Values estimated by a neural network (not simulated directly).

Formula	Space group	Theory	LSPR quality factor −ε′/ε″ (λ = 633 nm)
IrP	#194	ML-r2SCAN meta-GGA	0.08
La5InGa2	Pbam	ML-r2SCAN meta-GGA	0.19
La2Ga3Sb3	Pmmm	ML-r²SCAN+rVV10	0.63
YNiGaNb3	#63	ML-r2SCAN meta-GGA	0.08
Ca2PtSn3	#166	ML-r2SCAN meta-GGA	0.25
Ba4Ca8Pd7Ru	#15	ML-r2SCAN meta-GGA	0.24
BaAg2PtZn	#44	ML-r2SCAN meta-GGA	0.39
AlZr3Ru2	#123	ML-r2SCAN meta-GGA	0.02
FeZr7	#225	ML-r2SCAN meta-GGA	0.24
Ca15Zn5In6F4	#2	ML-r2SCAN meta-GGA	0.22
SrPdPtAu2	I-4m2	ML-r2SCAN meta-GGA	0.12
TiIrZn	Cmcm	ML-r2SCAN meta-GGA	0.00
Mg3Al2Mn4	C2/m	ML-r2SCAN meta-GGA	0.25
Nb14VGa	#187	ML-r2SCAN meta-GGA	0.41
BaRhCu4	#216	ML-r2SCAN meta-GGA	0.22
La8Fe9Cu8Pd3	#194	ML-r2SCAN meta-GGA	0.15
Mg8InZn4	#87	ML-r2SCAN meta-GGA	2.31
GaNb4C3	#194	ML-r2SCAN meta-GGA	0.00
Mg5ZrPd6	#71	ML-r2SCAN meta-GGA	0.56
Y3MgAl2	#123	ML-r2SCAN meta-GGA	0.09
Ga3Ge	#44	ML-r2SCAN meta-GGA	0.94
Mg2Pt2Al3	C2/m	ML-r2SCAN meta-GGA	0.25
PdCu4	#12	ML-r2SCAN meta-GGA	0.72
Sr2Au6Sn3	#189	ML-r2SCAN meta-GGA	0.43